Approximate values from a learned model for real and hypothetical materials (not calculations).

Within ML-HSE06 + spin-orbit coupling, the In$_{0.4375}$Al$_{0.5625}$As/Zn$_{0.875}$Mg$_{0.125}$S heterojunction, (001) orientation, at the in-plane lattice constant of InAs (remark: this method failed a lab check) is found to have a valence band step from Zn$_{0.875}$Mg$_{0.125}$S to In$_{0.4375}$Al$_{0.5625}$As of 0.82 eV.